ML estimates (not simulated directly):

With ML-r²SCAN+rVV10, we obtain for the KTaO3 (110)–Al3Sc (111) interface (remark: this method failed a lab check) a work of separation of 1.1 J/m².
With ML-r²SCAN+rVV10, we obtain for a GeSb2Te4 (0001)/SiSe2 (010) junction (remark: this method failed a lab check) a work of separation of 0.2 J/m².